Estimated by a model fitted to DFT

{"formula": "NiSi", "sg": "Pnma", "case": "Cd migration by the vacancy mechanism, orthorhombic, on Si's site, paired with a vacancy of Si", "xc": "ML-r2SCAN", "migration barrier [eV]": 1.92}
{"formula": "ZnSe", "sg": "F-43m", "case": "Mn migration by the interstitial mechanism, zinc-blende, charge +2", "xc": "ML-predicted r2SCAN", "migration barrier [eV]": 0.58}
{"formula": "cuprite dicopper oxide", "case": "sulfur diffusing interstitially, doubly positive", "xc": "estimated r2SCAN", "migration barrier [eV]": 0.72}
{"formula": "hexagonal boron nitride", "case": "cobalt diffusing interstitially, singly positive", "xc": "ML-estimated r2SCAN", "migration barrier [eV]": 0.19}
{"formula": "rhombohedral lithium tantalate", "case": "iron diffusing interstitially, net charge 0", "xc": "ML-r2SCAN", "migration barrier [eV]": 0.75}
{"formula": "α-quartz germanium oxide", "case": "vacancy-mediated carbon diffusion on the oxygen sublattice, net charge 0", "xc": "estimated HSE06", "migration barrier [eV]": 3.1}
{"formula": "θ-aluminium oxide", "case": "yttrium diffusing interstitially, triply positive", "xc": "ML-r2SCAN", "migration barrier [eV]": 1.41}
{"formula": "bixbyite indium sesquioxide", "case": "ruthenium diffusing interstitially, triply positive", "xc": "ML-estimated r2SCAN", "migration barrier [eV]": 1.79}
{"formula": "SnO", "sg": "P4/nmm", "case": "La migration by the interstitial mechanism, tetragonal, charge +3", "xc": "estimated r2SCAN", "migration barrier [eV]": 1.12}
{"formula": "wurtzite beryllia", "case": "vacancy-mediated tungsten diffusion on the beryllium sublattice, net charge 0", "xc": "ML-estimated HSE06", "migration barrier [eV]": 2.79}
{"formula": "4H-silicon carbide", "case": "vacancy-mediated niobium diffusion on the carbon sublattice, singly positive", "xc": "estimated HSE06", "migration barrier [eV]": 5.78}
{"formula": "BAs", "sg": "F-43m", "case": "Ge migration by the interstitial mechanism, zinc-blende, charge +4", "xc": "ML-predicted HSE06", "migration barrier [eV]": 2.78}